Surrogate-model predictions

[estimated r2SCAN] Al2O3, Nb_Al–V_Al complex, q = -2, θ-phase: diffusion barrier = 2.72 eV
[surrogate HSE06] beta-Si3N4, complex of Ge replacing a Si atom and Te replacing a N atom (remark: shallow levels aren't counted): transition level for -1/-2 relative to the VBM = 5.59 eV
[ML-estimated HSE06] monoclinic HfO2, Mo on Hf's site next to Ti on Hf's site: binding energy for Mo_Hf(-1) + Ti_Hf(-2) → Mo_Hf–Ti_Hf(-3) = -0.37 eV
[ML-HSE06] wurtzite GaN, interstitial Be paired with a Co_i interstitial: neutral-state association energy = 0.05 eV
[ML-predicted HSE06] β-Ga2O3, Cl_O-Cr_i pair (remark: shallow levels aren't counted): +3/+2 charge-state transition energy above the VBM = 2.39 eV
[estimated HSE06] α-quartz SiO2, extra Na atom between lattice sites directly beside F occupying one O site: energy gain upon F_O(-1) + Na_i(-1) → F_O–Na_i(-2) = 0.1 eV
[ML-predicted HSE06] 4H-SiC, B_Si substitutional defect and Mg at a site normally held by Si on neighbouring sites: binding energy for all-neutral constituents = 0.89 eV
[ML-predicted HSE06] wurtzite ZnO in P63mc, Mg-on-Zn substitution directly beside one N atom in place of a host O atom: binding energy of the neutral pair = 0.01 eV
[ML-HSE06] bulk hexagonal BN, Ga on the B site paired with P on the N site: binding energy for all-neutral constituents = 0.35 eV
[estimated HSE06] zinc-blende GaAs, Ag on the Ga sublattice directly beside a single Ag atom replacing Ga: binding energy evaluated at the valence band's top = 0.3 eV
[surrogate HSE06] diamond cubic Si, Au at a site normally held by Si immediately neighbouring the Cl interstitial (remark: shallow levels aren't counted): thermodynamic charge transition level (0/-1) from the valence band = 0.88 eV
[surrogate HSE06] crystalline InGaZnO4, with Ga and Zn ordered in rows, nearest-neighbor pair of substitutional Ti on the Ga sublattice and As on the Zn site: stabilization energy of the pair in As_Zn(+1) + Ti_Ga(+1) → As_Zn–Ti_Ga(+2) = -0.2 eV